Estimated by a model fitted to DFT

{"formula": "Ni3Sn4(100) [C2/m]/KErTe2(10-14) [R-3m]", "xc": "surrogate r2SCAN+rVV10", "remark": "this method failed a lab check: work of separation", "W_sep [J m⁻²]": 1.09}
{"formula": "Ce(111) deposited on Si-terminated W5Si3(110) (W5Si3 type)", "xc": "surrogate r2SCAN+rVV10", "remark": "this method has passed no lab check, and failed one on pairs that react", "W_sep [J m⁻²]": 3.04}
{"formula": "Pm-3m YZn(111) on Fm-3m Co(100)", "xc": "surrogate r2SCAN+rVV10", "W_sep [J m⁻²]": 3.37}
{"formula": "HoHg(100) [Pm-3m]/RbAlF4(100) [P4/mbm]", "xc": "surrogate r2SCAN+rVV10", "remark": "this method failed a lab check: work of separation", "W_sep [J m⁻²]": 0.99}
{"formula": "In(110) [I4/mmm]/HfS2(0001) [P-3m1]", "xc": "surrogate r2SCAN+rVV10", "remark": "this method failed a lab check: work of separation", "W_sep [J m⁻²]": 0.43}
{"formula": "Pt3Sn(111) deposited on Ta-terminated Ta2N(0001) (ε-Fe2N type)", "xc": "surrogate r2SCAN+rVV10", "remark": "this method has passed no lab check, and failed one on pairs that react", "W_sep [J m⁻²]": 5.52}
{"formula": "Pm-3m NbIr3(100) on Fd-3m MgSc2S4(100)", "xc": "surrogate r2SCAN+rVV10", "remark": "this method failed a lab check: work of separation", "W_sep [J m⁻²]": 2.34}
{"formula": "BaMoO3(111) [Pm-3m]/SiO2(101) [P41212]", "xc": "surrogate r2SCAN+rVV10", "remark": "this method failed a lab check: work of separation", "W_sep [J m⁻²]": 2.95}
{"formula": "TiRe(100) [Pm-3m]/Pd2Ge(10-10) [P-62m]", "xc": "surrogate r2SCAN+rVV10", "W_sep [J m⁻²]": 4.2}
{"formula": "NaBr(110) [Fm-3m]/SrZrN2(10-14) [R-3m]", "xc": "surrogate r2SCAN+rVV10", "W_sep [J m⁻²]": 0.44}
{"formula": "MoN(10-11) [P63mc]/LaOS(110) [Cmce]", "xc": "surrogate r2SCAN+rVV10", "remark": "this method failed a lab check: work of separation", "W_sep [J m⁻²]": 2.04}
{"formula": "SiO2(110) [I-42d]/HfZrO4(001) [P21] [ferroelectric hafnia (100)]", "xc": "surrogate r2SCAN+rVV10", "W_sep [J m⁻²]": 2.98}
{"formula": "Ta2O5(100) [C2/c]/Sr3V2O8(0001) [R-3m]", "xc": "surrogate r2SCAN+rVV10", "W_sep [J m⁻²]": 0.92}
{"formula": "Pa(110) [I4/mmm]/Au(111) [Fm-3m]", "xc": "surrogate r2SCAN+rVV10", "W_sep [J m⁻²]": 3.43}
{"formula": "Pd3Sn(111) [Pm-3m]/ScPd3(111) [Pm-3m]", "xc": "surrogate r2SCAN+rVV10", "W_sep [J m⁻²]": 3.53}
{"formula": "I-42m Cu2HgSiTe4(103) on I-42d CuAlTe2(103)", "xc": "surrogate r2SCAN+rVV10", "W_sep [J m⁻²]": 0.94}
{"formula": "NbIr(110) [P4/mmm]/TiCoSb(110) [F-43m]", "xc": "surrogate r2SCAN+rVV10", "remark": "this method failed a lab check: work of separation", "W_sep [J m⁻²]": 4.06}
{"formula": "Fm-3m HfB12(111) on P6/mmm ThIr5(0001)", "xc": "surrogate r2SCAN+rVV10", "W_sep [J m⁻²]": 6.42}
{"formula": "BaSrTi2O6(100) [I4mm] [perovskite (110)]/PtP2(110) [Pa-3]", "xc": "surrogate r2SCAN+rVV10", "W_sep [J m⁻²]": 1.44}
{"formula": "AlAsO4(01-12) [P3121]/AlF3(10-14) [R-3c]", "xc": "surrogate r2SCAN+rVV10", "W_sep [J m⁻²]": 1.29}
{"formula": "ScB2(0001) [P6/mmm]/GeO2(10-10) [P3121]", "xc": "surrogate r2SCAN+rVV10", "remark": "this method failed a lab check: work of separation", "W_sep [J m⁻²]": 4.59}
{"formula": "P63/mmc BN(0001) on Pnma LaAsTe(101)", "xc": "surrogate r2SCAN+rVV10", "W_sep [J m⁻²]": 0.26}
{"formula": "CaCd2As2(0001) [P-3m1]/Pd3P2S8(0001) [P-3m1]", "xc": "surrogate r2SCAN+rVV10", "W_sep [J m⁻²]": 0.19}
{"formula": "ZrB2(10-11) [P6/mmm]/TeO2(100) [P41212]", "xc": "surrogate r2SCAN+rVV10", "remark": "this method failed a lab check: work of separation", "W_sep [J m⁻²]": 1.59}